Machine-learning estimates, not calculations

The Cu–N complex (Cu_Hf–N_O) in HfO2 [Pca21] was studied in ML-estimated HSE06 hybrid DFT (remark: shallow levels aren't counted), where its E(2-/0) - E_VBM equals 2.61 eV. Al on Si's site next to interstitial Fe in 4H-SiC [P63mc] was studied in ML-HSE06 hybrid DFT (remark: shallow levels aren't counted), where its E(-/0) - E_VBM equals 2.72 eV. The O–Sc complex (O_Ga–Sc_Zn) in ZnGaInO4 [P2/m] (modeled as an ordered alloy) was studied in ML-HSE06 hybrid DFT (remark: shallow levels aren't counted), where its E(2+/3+) - E_VBM equals 0.12 eV. Within ML-predicted HSE06 hybrid DFT, Ag on Al's site next to Y on Al's site in θ-Al2O3 [C2/m] (remark: shallow levels aren't counted) is found to have an E(2-/-) - E_VBM of 2.37 eV. Within ML-predicted HSE06 hybrid DFT, the Ta–Cl complex (Ta_Zr–Cl_i) in monoclinic ZrO2 (remark: shallow levels aren't counted) is found to have an E(+/2+) - E_VBM of 2.19 eV. Within surrogate HSE06 hybrid DFT, In on Ti's site next to Si on O's site in anatase TiO2 [I41/amd] (remark: shallow levels aren't counted) is found to have an E(3+/5+) - E_VBM of 2.41 eV. Within ML-estimated HSE06 hybrid DFT, the Zn–O complex (Zn_Al–O_i) in wurtzite AlN (remark: shallow levels aren't counted) is found to have an E(3-/-) - E_VBM of 3.68 eV. Within ML-HSE06 hybrid DFT, Re on Hf's site next to W on Hf's site in HfZrO4 [Pc] (an ordered alloy) (remark: shallow levels aren't counted) is found to have an E(5-/4-) - E_VBM of 5.24 eV.